| Formula | Functional | Remark | Predicted band gap energy by the Tauc method [eV] |
|---|---|---|---|
| a-Hf<sub>25</sub>Te<sub>57</sub>Se<sub>18</sub> | ML-r2SCAN with HSE06's shift | a learned potential made the glass; this method failed a lab check | 1.18 |